Formula	Method	Density [g/cm³]
amorphous 70.1SiO2·29.9Al2O3	an ML model of a learned potential	2.44
amorphous 40.2Al2O3·23.8Y2O3·36.1SiO2	an ML model of a learned potential	3.51
a-Ga11Be9Sb31Se49	an ML model of a learned potential	5.06
a-GeO1.063N0.624	an ML model of a learned potential	3.87
amorphous 49.1SiO2·14.7Y2O3·28.2MgO·8Al2O3	an ML model of a learned potential	3.33
amorphous 47.3Al2O3·45SiO2·7.8Sc2O3	an ML model of a learned potential	2.77
a-Ge36As13Se51	an ML model of a learned potential	4.46
amorphous La43Si35Ti22 oxide	an ML model of a learned potential	4.63
a-(SiO2)0.74(TiO2)0.26	an ML model of a learned potential	2.46
amorphous Ga7Si14Se79	an ML model of a learned potential	3.74
amorphous Sb22Ge11Se53S14	an ML model of a learned potential	4.46
amorphous Ge32Se33S35	an ML model of a learned potential	3.17
a-Ga0.74Ti0.21La0.05O1.248N0.238	an ML model of a learned potential	4.57
amorphous S13La4Se83	an ML model of a learned potential	3.96
a-Si7As6S87	an ML model of a learned potential	2.02
amorphous Si41Sr26La21Ti12 oxynitride with 14% N	an ML model of a learned potential	4.14